Surrogate-model predictions

ML-r2SCAN+rVV10 predicts that F-43m LiAlSi(100) on Pm-3m CsBr(110) has a work of separation of 0.52 J m⁻². ML-r2SCAN+rVV10 predicts that Ba(110) on Ta-ended Ta2N(0001) (ε-Fe2N structure) (remark: this method has passed no lab check, and failed one on pairs that react) has a work of separation of 2.08 J m⁻². ML-r2SCAN+rVV10 predicts that LaNi2 (110)/KAlF4 (001) (remark: this method failed a lab check: work of separation) has a work of separation of 0.66 J m⁻². ML-r2SCAN+rVV10 gives TaGe2 (0001)/SrTl (111) a work of separation of 1.77 J m⁻². ML-r2SCAN+rVV10 gives Ge2ON2 (100)/LiCoO2 (0001) a work of separation of 1.68 J m⁻². ML-r2SCAN+rVV10 gives R-3c Al2O3(0001) on R-3m GaGeTe(0001) a work of separation of 0.39 J m⁻². ML-r2SCAN+rVV10 predicts that Zr3Si (100)/Ir (100) has a work of separation of 5.69 J m⁻². ML-r2SCAN+rVV10 gives Ti (0001)/NaInSe2 (10-11) (remark: this method failed a lab check: work of separation) a work of separation of 2.38 J m⁻². ML-r2SCAN+rVV10 predicts that K (110)/SrO (110) (rock salt type) (remark: this method failed a lab check: a work of adhesion's change between two substrates) has a work of separation of 0.76 J m⁻². ML-r2SCAN+rVV10 predicts that Cmcm Zr3AlN(001) on Pnma CoB(001) has a work of separation of 3.93 J m⁻². ML-r2SCAN+rVV10 gives Ba3P2O8 (0001)/CaPdF6 (01-12) a work of separation of 0.39 J m⁻². ML-r2SCAN+rVV10 predicts that Cd (10-10)/SiC (110) [F-43m] (remark: this method failed a lab check: work of separation) has a work of separation of 1.79 J m⁻².